formula & space group & theory & me* [m₀] \\
\hline
rhombohedral HgAl4As4S & R3m, rhombohedral & ML-r²SCAN & 0.249 \\
monoclinic K2CuP3 & C2/c, monoclinic & ML-r2SCAN+rVV10 & 0.64 \\
K2Sr4Zn2WO10 & R-3 & ML-r²SCAN & 2.29 \\
monoclinic Sr6Mg2Zn3Ge2N10 & C2/c, monoclinic & ML-r²SCAN & 0.271 \\
triclinic Zr3In6Ge3BF27 & P-1, triclinic & ML-r2SCAN+rVV10 & 2.14 \\
K7RbCa8Bi8F48 & P21/m & ML-r²SCAN & 2.23 \\
CdTiO3 & P1 & ML-r2SCAN+U & 2.21 \\
orthorhombic Ba2MgZrSe5 & Cmc21, orthorhombic & ML-r2SCAN+rVV10 & 0.59 \\
rhombohedral NaGeO(OH)3 & R-3, rhombohedral & ML-r2SCAN+rVV10 & 0.46 \\
orthorhombic BaRaMnB6Se12 & Immm, orthorhombic & ML-r2SCAN+U & 1.69 \\
tetragonal K2CaHfO4 & I-42m, tetragonal & ML-r²SCAN & 0.51 \\
monoclinic Ac2GaAlO6 & P21/m, monoclinic & ML-r²SCAN & 0.43 \\
Sr12Ca7CdO20 & P4/nmm & ML-r²SCAN & 0.52 \\
monoclinic C7H16N2O4 & P21, monoclinic & ML-r2SCAN+rVV10 & 5.7 \\
monoclinic Cs7Tl2MoCl18F6 & P21, monoclinic & ML-r2SCAN+U & 6.6 \\
triclinic Nb3Bi3O17 & P1, triclinic & ML-r2SCAN+rVV10 & 2.13 \\